Estimated by a model fitted to DFT

## 4H-SiC, F substituting for C and the Fe_i defect side by side
ML-estimated HSE06 results
binding energy (positive if they attract) (Fermi level at the valence band's top): -1.35 eV

## polar orthorhombic HfO2, Sr_Hf-Ni_i pair
ML-predicted HSE06 results
binding energy of the pair in charge state -4: -0.02 eV